ML estimates for possibly hypothetical materials.

Within ML-HSE06, Li on S's site in CdCr2Se3S (Imm2) (remark: further charges may be stable) is found to have a charge-state transition level (−1/0) referenced to the VBM of 1.22 eV. Within ML-r2SCAN+rVV10 with HSE06 band edges, a P dopant on a Te site in rhombohedral Bi₃SbTe₆ (R3̄m) (remark: further charges may be stable) is found to have a charge-state transition level (−1/0) referenced to the VBM of 0.00 eV. Within ML-r2SCAN with HSE06 band edges, F on O's site in SrSeO3 (P21/m) (remark: further charges may be stable) is found to have a charge-state transition level (−1/0) referenced to the VBM of 2.93 eV. A Li dopant on a Zn site in orthorhombic MgZn₂O₃ (Imm2) was studied in ML-r2SCAN with HSE06 band edges (remark: further charges may be stable), where its charge-state transition level (−1/0) referenced to the VBM equals 0.85 eV.